A fitted model's guesses for real and hypothetical materials (not first-principles results):

formula, symmetry, system, functional, remark, result
RhZnF5, "Cmc2_1, No. 36", -, ML-r2SCAN+rVV10, -, hole effective mass mp* 6.9 m_0
ordered AgBSe1.5S0.5(001), "C2, No. 5", from the bulk band edges, ML-DFT-HSE06, -, ionization energy 5.83 eV
a-SiO2-Y2O3-Ta2O5 (molar ratio 60.1:26.6:13.3), -, -, an ML model of a learned potential, -, density (d) 4.57 g cm⁻³
TbKS2, "R-3m, No. 166", F incorporated on the S sublattice (FS), ML-DFT-HSE06, further charges may be stable; 4f levels left out, charge-state transition level (+1/0) referenced to the VBM 3.18 eV
Al0.3125Ga0.6875As0.625P0.375/In0.375Ga0.625P on GaAs(110), -, -, ML-HSE06 with spin–orbit coupling, this method failed a lab check, valence-band offset (first layer minus the second layer) 0.15 eV
SrGeO3/CaSnO3 on LSAT(001), -, -, an ML model of a dielectric-dependent hybrid with spin–orbit coupling, this method failed a lab check, valence-band offset (first layer minus the second layer) 0.80 eV
Cu2K3O4, "Cmcm, No. 63", -, ML-DFT-HSE06, -, clamped-ion dielectric permittivity ε(∞) 3.35
Fd-3m HfW2(110) on P31c Si3N4(10-10), -, -, ML-r2SCAN+rVV10 with HSE06 band edges, this method failed a lab check, n-type Schottky barrier height 3.59 eV